Estimated by a model fitted to DFT

Task: estimate the ML-HSE06 result for the Co_Si substitutional defect directly beside an interstitial O atom in 3C-SiC.
Answer: binding energy (positive if they attract) (between neutral defects) 0.68 eV

Task: estimate the ML-HSE06 result for the nearest-neighbour configuration of an interstitial O atom and an interstitial Na atom in α-quartz SiO2.
Answer: stabilization energy of the pair in Na_i(+1) + O_i(0) → Na_i–O_i(+1) 0.22 eV